Estimates from a network trained on simulations for real and hypothetical materials.

crystal	space group	system	functional	remark	(0/-) acceptor level above the valence band [eV]
SiO2	P42/mnm	Ga on Si's site	ML-PBE0	further charges may be stable	0.92
P14Sr3	P21/c	C_P	ML-HSE06	further charges may be stable	0.77
zinc carbonate (ZnCO3)	R-3c	Li_Zn	ML-DD-RSH-CAM	further charges may be stable	1.74
BeCuFSe	P4/nmm	V_Cu	ML-DD-RSH-CAM	further charges may be stable	0.22
cesium tantalate (CsTaO3)	C2/m	Si_Ta	ML-r2SCAN with HSE06 band edges	further charges may be stable	1.57
AlGa3Sb4	P-43m	Sb_i	ML-HSE06	further charges may be stable	0.73
AgBaFS	P4/nmm	Ag_F	ML-HSE06	further charges may be stable	2.12
cadmium telluride (CdTe)	F-43m	Sb_Te	ML-DD-RSH-CAM	further charges may be stable	0.62